Predictions of a model fitted to DFT for real and hypothetical materials:

When amorphous GaSiTeS (atomic ratio Ga:Si:Te:S = 4:29:26:41) is calculated with ML-HSE (remark: a learned potential made the glass), the predicted energy gap excluding band tails is 2.44 eV.
We ran ML-HSE on amorphous Sr–Si–O–N (26.6 at.% Sr, 19.2 at.% Si, 32.5 at.% O and 21.7 at.% N) (remark: a learned potential made the glass) and found that its predicted E_g including tail states is 3.17 eV.
When amorphous Al–Si–O–N (24.4 at.% Al, 14.9 at.% Si, 49.2 at.% O and 11.5 at.% N) is calculated with ML-HSE (remark: a learned potential made the glass), the predicted E_g including tail states is 4.52 eV.
We ran ML-HSE on amorphous GeSbS (atomic ratio Ge:Sb:S = 20:32:48) (remark: a learned potential made the glass) and found that its predicted energy gap excluding band tails is 1.89 eV.